At the ML-r2SCAN+rVV10 level, Nb(110) on top of Re-terminated ReB2(0001) (remark: this method failed a lab check) shows a work of interfacial separation per unit area of 5.3 J m-2.
According to ML-r2SCAN+rVV10, Y(0001) on top of ZnO(10−10) (remark: this method failed a lab check) has a work of interfacial separation per unit area of 2.8 J m-2.
According to ML-r2SCAN+rVV10, Na(110) on top of C54-type TiSi2(010) (remark: this method failed a lab check) has a work of interfacial separation per unit area of 1.1 J m-2.
According to ML-r2SCAN+rVV10, Tl(0001) on top of YB6(111) (remark: this method failed a lab check) has a work of interfacial separation per unit area of 0.8 J m-2.
According to ML-r2SCAN+rVV10, Pb(111) on SrVO3(110) (cubic perovskite structure) (remark: this method failed a lab check) has a work of interfacial separation per unit area of 0.5 J m-2.
According to ML-r2SCAN+rVV10, Ti(0001) on top of CaF2(111) (remark: this method failed a lab check) has a work of interfacial separation per unit area of 0.8 J m-2.
At the ML-r2SCAN+rVV10 level, Cr(110) on top of Pd2Si(0001) (remark: this method failed a lab check) shows a work of interfacial separation per unit area of 3.4 J m-2.
At the ML-r2SCAN+rVV10 level, Pd(001) on top of Nb-terminated NbB2(0001) (remark: this method failed a lab check) shows a work of interfacial separation per unit area of 5.6 J m-2.
At the ML-r2SCAN+rVV10 level, Rh(111) on top of PdSi(011) (remark: this method failed a lab check) shows a work of interfacial separation per unit area of 4.1 J m-2.
According to ML-r2SCAN+rVV10, Al3Sc(111) on top of O-terminated PdCoO2(0001) (remark: this method failed a lab check) has a work of interfacial separation per unit area of 4.2 J m-2.
At the ML-r2SCAN+rVV10 level, Be(0001) on top of TiN(001) (remark: this method failed a lab check) shows a work of interfacial separation per unit area of 1.8 J m-2.
According to ML-r2SCAN+rVV10, Bi(0001) on top of VN(110) (remark: this method failed a lab check) has a work of interfacial separation per unit area of 1.1 J m-2.
At the ML-r2SCAN+rVV10 level, Cu(111) on top of C54-type TiSi2(111) (remark: this method failed a lab check) shows a work of interfacial separation per unit area of 2.8 J m-2.
At the ML-r2SCAN+rVV10 level, Cr(110) on MgB2(10−11) (aluminium diboride structure) (remark: this method failed a lab check) shows a work of interfacial separation per unit area of 3.4 J m-2.
At the ML-r2SCAN+rVV10 level, Pt(111) on top of TaSi2(0001) (remark: this method failed a lab check) shows a work of interfacial separation per unit area of 5.2 J m-2.
At the ML-r2SCAN+rVV10 level, AgMg(110) on top of V-terminated SrVO3(001) (remark: this method failed a lab check) shows a work of interfacial separation per unit area of 1.6 J m-2.